KAg₃Br₄ [I-42m, No. 121]
functional: ML-r2SCAN+rVV10 shifted to the HSE06 gap
lowest photon energy with direct absorption coefficient α_dir ≥ 10 μm⁻¹: 4.14 eV

Be₃PoTe₂ [P3m1, No. 156]
functional: ML-r2SCAN+rVV10 shifted to the HSE06 gap
lowest photon energy with direct absorption coefficient α_dir ≥ 10 μm⁻¹: 3.86 eV